{"formula": "Ba6Sr5", "sg": "Immm", "xc": "ML-r2SCAN", "bulk modulus [GPa]": 9.5}
{"formula": "LaCu2AlS4", "sg": "I222", "xc": "ML-r²SCAN+rVV10", "bulk modulus [GPa]": 67}
{"formula": "TiTa14Cr", "sg": "Cmmm", "xc": "ML-r2SCAN", "bulk modulus [GPa]": 186}
{"formula": "Sb2Co2GaAl3", "sg": "C2/m", "xc": "ML-r2SCAN", "bulk modulus [GPa]": 92}
{"formula": "BaGaAsS4", "sg": "P21/m", "xc": "ML-r²SCAN+rVV10", "bulk modulus [GPa]": 27.4}
{"formula": "Sr2NpN3", "sg": "Cmc21", "xc": "ML-r2SCAN", "bulk modulus [GPa]": 82}
{"formula": "Si5Ru4Ni", "sg": "P4/mmm", "xc": "ML-r2SCAN", "bulk modulus [GPa]": 253}
{"formula": "Al6SiGe2Te3", "sg": "Pm-3", "xc": "ML-r²SCAN+rVV10", "bulk modulus [GPa]": 58}
{"formula": "Ca2Co3AgPd5Pt2", "sg": "P4mm", "xc": "ML-r2SCAN", "bulk modulus [GPa]": 127}
{"formula": "Ba24TiV7O40", "sg": "I-4m2", "xc": "ML-r²SCAN+U", "bulk modulus [GPa]": 82}
{"formula": "Hf3Mg4Sc3Pt2Rh6", "sg": "Pm", "xc": "ML-r2SCAN", "bulk modulus [GPa]": 135}
{"formula": "Sc2In3Au2Zn", "sg": "P-4m2", "xc": "ML-r2SCAN", "bulk modulus [GPa]": 91}
{"formula": "Y2CuHfO6", "sg": "P21/c", "xc": "ML-r2SCAN", "bulk modulus [GPa]": 161}
{"formula": "YCo2SiC", "sg": "Cmcm", "xc": "ML-r2SCAN", "bulk modulus [GPa]": 178}
{"formula": "Pb2Mn5O12", "sg": "C2/m", "xc": "ML-r²SCAN+U", "bulk modulus [GPa]": 78}
{"formula": "Ta4Ga2Fe6SiC3", "sg": "P63/mmc", "xc": "ML-PBEsol", "bulk modulus [GPa]": 248}
{"formula": "V12Zn9Pt3Rh8", "sg": "Immm", "xc": "ML-r2SCAN", "bulk modulus [GPa]": 186}
{"formula": "Zr8Ir2N", "sg": "C2/m", "xc": "ML-r2SCAN", "bulk modulus [GPa]": 135}
{"formula": "Sr2MgSe3", "sg": "Cmc21", "xc": "ML-r²SCAN+rVV10", "bulk modulus [GPa]": 40.9}
{"formula": "C6H15NaF6N3P", "sg": "P-1", "xc": "ML-r²SCAN+rVV10", "bulk modulus [GPa]": 15.2}
{"formula": "SrGdCoMnO6", "sg": "P1", "xc": "ML-r²SCAN+U", "bulk modulus [GPa]": 179}
{"formula": "holmium tantalate", "sg": "I41/amd", "xc": "ML-r2SCAN", "bulk modulus [GPa]": 151}
{"formula": "Th2HfO6", "sg": "P-3m1", "xc": "ML-r2SCAN", "bulk modulus [GPa]": 204}
{"formula": "K2Ge4O9", "sg": "P63/m", "xc": "ML-r²SCAN+rVV10", "bulk modulus [GPa]": 91}